Values estimated by a neural network for real and hypothetical materials (not calculations)

Q: What does ML-r²SCAN+rVV10 give for glassy 75SnO₂-13.6Nb₂O₅-11.4GeO₂ (mol%) (remark: a learned potential made the glass)?
A: The elastic modulus is 108 GPa.

Q: What does ML-r²SCAN+rVV10 give for glassy Ge₁₄Te₅₆Se₃₀ (remark: a learned potential made the glass)?
A: The elastic modulus is 17.3 GPa.

Task: estimate the ML-r²SCAN+rVV10 result for amorphous Ti73Sr22Zr5 oxide (remark: a learned potential made the glass).
Answer: elastic modulus 100 GPa

Q: What does ML-r²SCAN+rVV10 give for glassy Ta₇₇H₂₃ (ρ = 3.004 g/cm³) (remark: a learned potential made the glass)?
A: The elastic modulus is 277 GPa.

Task: estimate the ML-r²SCAN+rVV10 result for glassy 72HfO₂-21SiO₂-7SrO (mol%) (remark: a learned potential made the glass).
Answer: elastic modulus 119 GPa

Q: What does ML-r²SCAN+rVV10 give for amorphous Ti43La40Hf17 oxide (remark: a learned potential made the glass)?
A: The elastic modulus is 103 GPa.

Q: What does ML-r²SCAN+rVV10 give for glassy 57.5ZnO-27.6MgO-11.5Ga₂O₃-3.4Al₂O₃ (mol%) (remark: a learned potential made the glass)?
A: The elastic modulus is 101 GPa.

Task: estimate the ML-r²SCAN+rVV10 result for amorphous Ga35Zn32W17Sn16 oxide (remark: a learned potential made the glass).
Answer: elastic modulus 87 GPa

Q: What does ML-r²SCAN+rVV10 give for amorphous Ni41O59 at 1.725 g/cm³ (remark: a learned potential made the glass)?
A: The elastic modulus is 83 GPa.

Q: What does ML-r²SCAN+rVV10 give for amorphous C73Si20N7 at 3.019 g/cm³ (remark: a learned potential made the glass)?
A: The elastic modulus is 382 GPa.

Q: What does ML-r²SCAN+rVV10 give for glassy Sb₄₂Se₄₀Te₁₈ (remark: a learned potential made the glass)?
A: The elastic modulus is 19.9 GPa.

Task: estimate the ML-r2SCAN meta-GGA result for melt-quenched amorphous Zr₅₇Ni₂₆P₈Ti₉ (remark: a learned potential made the glass; the modulus is about 15% above a fully relaxed glass's).
Answer: elastic modulus 89 GPa

Task: estimate the ML-r²SCAN+rVV10 result for glassy 74.2ZrO₂-25.8La₂O₃ (mol%) (remark: a learned potential made the glass).
Answer: elastic modulus 108 GPa

Q: What does ML-r²SCAN+rVV10 give for glassy 62GeO₂-23SiO₂-15HfO₂ (mol%) (remark: a learned potential made the glass)?
A: The elastic modulus is 56 GPa.

Q: What does ML-r²SCAN+rVV10 give for glassy As₁₂Te₆₉Se₁₉ (remark: a learned potential made the glass)?
A: The elastic modulus is 18.1 GPa.

Task: estimate the ML-r²SCAN+rVV10 result for glassy 53La₂O₃-17.9Al₂O₃-29.1ZrO₂ (mol%) (remark: a learned potential made the glass).
Answer: elastic modulus 93 GPa

Q: What does ML-r²SCAN+rVV10 give for glassy 44TeO₂-37HfO₂-12TiO₂-7ZrO₂ (mol%) (remark: a learned potential made the glass)?
A: The elastic modulus is 77 GPa.

Q: What does ML-r2SCAN meta-GGA give for glassy Zr₁₃C₃₅Cu₁₆B₃₆ (remark: a learned potential made the glass; the modulus is about 15% above a fully relaxed glass's)?
A: The elastic modulus is 168 GPa.

Q: What does ML-r2SCAN meta-GGA give for amorphous Fe61P27Hf9B3 (remark: a learned potential made the glass; the modulus is about 15% above a fully relaxed glass's)?
A: The elastic modulus is 148 GPa.

Task: estimate the ML-r²SCAN+rVV10 result for glassy 58.7Al₂O₃-41.3SiO₂ (mol%) (remark: a learned potential made the glass).
Answer: elastic modulus 128 GPa

Q: What does ML-r²SCAN+rVV10 give for amorphous Bi74Ga21Pb5 oxide (remark: a learned potential made the glass)?
A: The elastic modulus is 44.1 GPa.

Q: What does ML-r²SCAN+rVV10 give for melt-quenched amorphous Ge₂₆Ga₅₀Na₂₄ (remark: a learned potential made the glass)?
A: The elastic modulus is 56 GPa.

Task: estimate the ML-r²SCAN+rVV10 result for glassy 58.1HfO₂-30.2TiO₂-11.7La₂O₃ (mol%) (remark: a learned potential made the glass).
Answer: elastic modulus 121 GPa

Q: What does ML-r²SCAN+rVV10 give for glassy Ge₄₆Se₄₄S₁₀ (remark: a learned potential made the glass)?
A: The elastic modulus is 27.6 GPa.

Task: estimate the ML-r²SCAN+rVV10 result for glassy Sn₀.₉₁Sc₀.₀₉O₁.₈₁₂N₀.₀₉₅ (remark: a learned potential made the glass).
Answer: elastic modulus 129 GPa

Task: estimate the ML-r²SCAN+rVV10 result for glassy Ge₁₁Se₄₅Te₄₀S₄ (remark: a learned potential made the glass).
Answer: elastic modulus 16.3 GPa

Task: estimate the ML-r²SCAN+rVV10 result for glassy 64.8ZrO₂-25.3GeO₂-9.9P₂O₅ (mol%) (remark: a learned potential made the glass).
Answer: elastic modulus 95 GPa

Task: estimate the ML-r²SCAN+rVV10 result for glassy Si₃₃C₂₂H₂₀N₂₅ (ρ = 2.388 g/cm³) (remark: a learned potential made the glass).
Answer: elastic modulus 172 GPa

Q: What does ML-r²SCAN+rVV10 give for glassy Sb₁₅In₃₈S₄₇ (remark: a learned potential made the glass)?
A: The elastic modulus is 39.1 GPa.

Q: What does ML-r2SCAN meta-GGA give for glassy La₆₁Si₂₆N₁₀Cu₃ (remark: a learned potential made the glass; the modulus is about 15% above a fully relaxed glass's)?
A: The elastic modulus is 44.9 GPa.

Task: estimate the ML-r²SCAN+rVV10 result for amorphous Si80Al10In10 oxide (remark: a learned potential made the glass).
Answer: elastic modulus 68 GPa

Q: What does ML-r²SCAN+rVV10 give for glassy 83.7ZrO₂-16.3Y₂O₃ (mol%) (remark: a learned potential made the glass)?
A: The elastic modulus is 134 GPa.